According to ML-DFT (r2SCAN), monoclinic AlZrNbO6 (C2/m, No. 12) has a formation energy of -3.3 eV/atom.
At the ML-DFT (r2SCAN) level, orthorhombic RbBa2TiCu9Se2S7 (Cmcm, No. 63) shows a formation energy of -1.0 eV/atom.
According to ML-DFT (r2SCAN), orthorhombic Mo5Ge (Cmmm, No. 65) has a formation energy of 0.0 eV/atom.
According to ML-DFT (r2SCAN), trigonal LiZnNi (P-3m1, No. 164) has a formation energy of -0.1 eV/atom.